Rough figures, taken from calculations and perturbed at random

Task: estimate the approximate HSE06 result for Sc at a Hf site paired with Sr in place of one Hf atom in o-HfO2 in Pca21.
Answer: transition level above valence band (-1/-3) 1.55 eV